These calculated values have been blurred a little, so none is exact

When the H interstitial next to a Mg monovacancy in MgO (magnesium oxide) is calculated with approximate HSE06, the complex binding energy (V_Mg[-2] + H_i[-1] → (V_Mg-H_i)[-3], positive = bound) is -0.47 eV.